Surrogate-model predictions

formula  symmetry  case  method  remark  result
monoclinic HfO2  -  complex of the O vacancy and an extra, interstitial Cr atom  ML-estimated HSE06  shallow levels aren't counted  thermodynamic -1/-2 level above the valence band 5.18 eV
α-Al2O3  -  interstitial H next to interstitial Mn  surrogate HSE06  shallow levels aren't counted  transition level above valence band (0/-1) 6.65 eV
4H-SiC  -  extra Co atom between lattice sites as a nearest neighbour of Cu at an interstitial site  surrogate HSE06  -  binding energy (positive if they attract) (Co_i(0) + Cu_i(+1) → Co_i–Cu_i(+1)) 0.59 eV
alpha-quartz SiO2  -  Y_Si substitution beside Mg on the Si site  ML-estimated HSE06  shallow levels aren't counted  transition level for -2/-3 relative to the VBM 4.96 eV
rock-salt TiC  -  Sc_C bound to a nearest-neighbour C vacancy  surrogate r2SCAN  -  rate-limiting migration barrier 4.78 eV
wurtzite GaN  -  Al at a site normally held by Ga and the W-on-Ga substitution side by side  ML-estimated HSE06  -  binding energy for Al_Ga(0) + W_Ga(+3) → Al_Ga–W_Ga(+3) -0.14 eV
rutile GeO2  P42/mnm  nearest-neighbour pair of a single P atom replacing O and the Sb_Ge substitutional defect  ML-predicted HSE06  -  binding energy (positive if they attract) (P_O(+1) + Sb_Ge(+1) → P_O–Sb_Ge(+2)) -0.12 eV
zinc-blende GaAs  -  Ag_Ga-Se_As pair  ML-estimated HSE06  -  complex binding energy for total charge -1 0.93 eV
diamond cubic Si  Fd-3m  complex of interstitial iron and a Li_i interstitial  ML-estimated HSE06  -  association energy for Fe_i(+1) + Li_i(+1) → Fe_i–Li_i(+2) -0.25 eV
wurtzite AlN  -  first-neighbour pair formed by one Mn atom in place of a host Al atom and Zn at a site normally held by Al  surrogate HSE06  -  binding energy (positive if they attract) (Mn_Al(+1) + Zn_Al(0) → Mn_Al–Zn_Al(+1)) 0.92 eV
cubic Sc2O3  Ia-3  substitutional C on the O sublattice paired with a Ta_Sc substitution  surrogate HSE06  -  binding energy (positive if they attract) (between neutral defects) 5.05 eV
hafnon, HfSiO4  -  Ge-on-Si substitution adjacent to the Si vacancy  ML-predicted HSE06  -  pair binding energy at total charge -4 0 eV
beta-Ga2O3  -  Ni_Ga substitution paired with a tin atom occupying a gallium site  ML-HSE06  shallow levels aren't counted  +1/0 thermodynamic level below the CBM 3.06 eV
Hf0.5Zr0.5O2 in hafnia's polar orthorhombic form, with Hf and Zr in alternate (001) planes  -  vacancy of Hf next to a vacancy of Zr  estimated HSE06  -  binding energy of the neutral pair 1.33 eV
InGaZnO4  P2/m  La_In-Na_In pair, an ordered alloy  surrogate HSE06  -  energy gain upon La_In(0) + Na_In(+1) → La_In–Na_In(+1) 0.44 eV
AlAs  -  interstitial Ca carrying total charge +2, zinc-blende  ML-r2SCAN  -  migration barrier 1.56 eV